| Compound | Space group | System | Method | Remark | Result |
|---|---|---|---|---|---|
| TlOsO4 | I41/a | - | ML-r2SCAN | - | hole mass 5.3 m_e |
| Nb2Se3 (10-1) (P2_1/m)/CdS (100) (F-43m) interface | - | - | ML-r2SCAN+rVV10 | this method failed a lab check | work of separation 0.47 J/m² |
| Co3ZnAl4 | P4/mmm | (100) surface | ML-r2SCAN | - | surface energy 2.10 J/m² |
| CdSeTe (93.75% Te)–MgTe heterointerface, coherently strained to (001)-oriented Cd0.1875Mg0.8125Te | - | - | ML-HSE06 + SOC | this method failed a lab check | electron barrier from the first layer into the second 1.11 eV |